Properties predicted by machine learning for real and hypothetical materials (not simulated directly):

Co5HgB2O6F2 (space group Cmc21) by ML-DFT-HSE06 => estimated band gap 2.44 eV
1L-Bi2Te3 contacted by Bi(01-12) by ML-r2SCAN+rVV10 => unrelaxed work of separation 0.35 J/m²
monolayer α-In2Se3 (tetrahedral In down) on Al(111) by ML-r2SCAN+rVV10 => unrelaxed work of separation 0.32 J/m²
rhombohedral BaTiO3 (space group No. 160), Cs_Ba, in the growth that favours it most by ML-r2SCAN with HSE06 band edges (remark: further charges may be stable) => formation energy with Fermi level in mid gap 1.03 eV
orthorhombic BaTa2O6 (space group No. 55) by ML-DFT-r2SCAN => electronic permittivity by r2SCAN 4.51
orthorhombic Ti2GeS2N2O (110) (space group No. 31) by ML-DFT-r2SCAN => surface energy 0.53 J/m2
orthorhombic Dy2Fe2Pb (space group No. 38) by ML-DFT-r2SCAN (remark: 4f levels left out) => estimated band gap 0.00 eV
amorphous Y0.7Sc0.3O1.5 on Si by ML-r2SCAN with hybrid band edges (remark: a learned potential made the glass; this method failed a lab check) => electron barrier 1.69 eV
interface between CuAu(101) and Fe2P-type Pd2Si(11−21) by ML-r2SCAN+rVV10 (remark: this method failed a lab check) => work of separation 2.64 J/m²
InSr2O4 (space group I41/a) by ML-DFT-r2SCAN => shear modulus 36.1 GPa
In0.3125Ga0.6875As0.25P0.75–InxAl1−xAs (x = 0.4375) heterointerface on a (001) InP substrate by ML-HSE06 + spin-orbit coupling (remark: this method failed a lab check) => electron barrier from the first layer into the second 0.21 eV
triclinic Rb2SiOSe2 (space group No. 2), migration of the selenium vacancy, ion charge: 3, path: the easiest by ML-HSE06 on a learned potential's paths => migration barrier 0.60 eV